ML estimates for possibly hypothetical materials.

At the ML-HSE06 + SOC level, the Ga₀.₇₅In₀.₂₅Sb/Al₀.₆₈₇₅In₀.₃₁₂₅As interface, strained to In₀.₅Al₀.₅As (001) (remark: this method failed a lab check) shows a band offset VBM(first layer) − VBM(second layer) of 1.30 eV.
At the ML-r2SCAN level, Zr₁₀Ge₂B₃Rh₃₀ in C2, monoclinic shows a plasma energy of 2.55 eV.
According to ML-r2SCAN+rVV10, HfPd7As2 in I4/mmm has a rigidity modulus of 47.4 GPa.
At the ML-r2SCAN+rVV10 level, ScGeSi in Cmcm, orthorhombic shows a bulk elastic modulus of 96 GPa.
According to ML-HSE06, N vacancy in MgSi6ON8 in Imm2 (remark: further charges may be stable) has a (0/+) level relative to the valence band maximum of 3.52 eV.
According to ML-r2SCAN, BaCaAl₄Ge₄ in I4/mmm, tetragonal has an enthalpy of formation of -0.43 eV atom⁻¹.
At the ML-r2SCAN+rVV10 level, I4̄2d CuBS₂(101) grown on F4̄3m InP(111)B (remark: this method failed a lab check) shows an ideal work of separation (W_sep) of 1.18 J/m2.
At the ML-r2SCAN+rVV10 with HSE06 band edges level, Fm-3m VN(100) on P-4m2 Ga2AsP(100) [zincblende (110)] (remark: this method failed a lab check) shows a φ_Bn of 1.13 eV.